ML estimates.

Task: estimate the ML-GW (G₀W₀@r2SCAN) result for Ga4AsP3 (space group Amm2).
Answer: estimated E_gap 2.1 eV

Q: What does ML-hybrid DFT (HSE06) give for Ca4InSbTe4 (space group Cm, monoclinic)?
A: The estimated E_gap is 1.2 eV.

Task: estimate the ML-hybrid DFT (HSE06) result for NiMnAsO6 (space group P4/mmm).
Answer: estimated E_gap 0.0 eV

Task: estimate the ML-hybrid DFT (HSE06) result for ordered Cd0.5Zn0.5O (space group P2_1, monoclinic).
Answer: estimated E_gap 1.5 eV

Q: What does ML-GW (G₀W₀@HSE06) give for HgP2 (space group P4_32_12, tetragonal)?
A: The estimated E_gap is 2.0 eV.

Task: estimate the ML-hybrid DFT (HSE06) result for Sr2MgO3F (space group I4mm, tetragonal).
Answer: estimated E_gap 0.5 eV

Task: estimate the ML-hybrid DFT (HSE06) result for TiZn2Ge2 (space group I4/mmm, tetragonal).
Answer: estimated E_gap 0.0 eV

Q: What does ML-hybrid DFT (HSE06) give for BaCa2AlO4F (space group I4/mcm, tetragonal)?
A: The estimated E_gap is 6.4 eV.

Q: What does ML-hybrid DFT (HSE06) give for Hf7TcO16 (space group Fm-3m, cubic)?
A: The estimated E_gap is 3.4 eV.

Task: estimate the ML-hybrid DFT (HSE06) result for C13H13F3O3Se (space group Cc, monoclinic).
Answer: estimated E_gap 4.6 eV

Q: What does ML-hybrid DFT (HSE06) give for NaSr5GeSe5 (space group Amm2, orthorhombic)?
A: The estimated E_gap is 1.8 eV.

Task: estimate the ML-hybrid DFT (HSE06) result for Ge2TiSnO8 (space group P2, monoclinic).
Answer: estimated E_gap 4.0 eV

Task: estimate the ML-hybrid DFT (HSE06) result for BaAuGaSe3 (space group P4/mcc, tetragonal).
Answer: estimated E_gap 1.8 eV

Task: estimate the ML-hybrid DFT (HSE06) result for beryllium titanate (BeTiO3) (space group C222_1, orthorhombic).
Answer: estimated E_gap 4.5 eV

Task: estimate the ML-hybrid DFT (HSE06) result for Y8GaGe5 (space group I-4).
Answer: estimated E_gap 0.0 eV

Q: What does ML-HSEsol give for Ca4PaNiGe3O14 (space group P-4, tetragonal)?
A: The estimated E_gap is 2.6 eV.

Task: estimate the ML-hybrid DFT (HSE06) result for AlSnSiSb (space group R3m, rhombohedral).
Answer: estimated E_gap 0.8 eV

Task: estimate the ML-G0W0 with spin-orbit coupling result for Si3As4 (space group P-43m, cubic).
Answer: estimated E_gap 0.9 eV

Q: What does ML-HSEsol give for AgZn26Se26At (space group F-43m)?
A: The estimated E_gap is 1.8 eV.

Task: estimate the ML-hybrid DFT (HSE06) result for C14Cl10ZnN6O6 (space group P-1, triclinic).
Answer: estimated E_gap 3.1 eV

Task: estimate the ML-hybrid DFT (HSE06) result for Ba3Mn2AmO8 (space group Amm2, orthorhombic).
Answer: estimated E_gap 0.0 eV

Task: estimate the ML-hybrid DFT (HSE06) result for W2MoS6 (space group P-6m2).
Answer: estimated E_gap 1.5 eV

Q: What does ML-hybrid DFT (HSE06) give for SrCoVF6 (space group I-4, tetragonal)?
A: The estimated E_gap is 3.3 eV.

Q: What does ML-hybrid DFT (HSE06) give for CdAlPSe (space group Cm, monoclinic)?
A: The estimated E_gap is 2.5 eV.